Estimates, from a fitted model

Columns: ML-estimated Debye θ [kelvin]; ML-estimated bulk modulus B [GPa]; ML-estimated hardness [GPa]
CsSb2 is 130, 16, 1.2
LaCo2P1.66Sn0.34 is 390, 120, 6.8
Au0.2Pt0.8Te2 is 200, 62, 1.8
BaPdP is 240, 73, 4.0
HfIn2Sn is 230, 80, 1.9
Os2B is 430, 410, 16
Fe(BiS2)2 is 210, 40, 1.4
BaZn2Bi2 is 180, 43, 1.5
KCo3Mn4O12 is 500, 130, 9
MgAgBi is 180, 52, 1.4
BaHg2Se2O is 160, 42, 1.2
Mg2Ti2P3O12 is 560, 90, 9
MoCo2Si2 is 520, 220, 11
PN6 is 260, 11, 1.9
Sr2Yb0.94Nd0.06NbO6 is 430, 140, 8
hexagonal SmPdP (P-6m2) is 290, 110, 4.7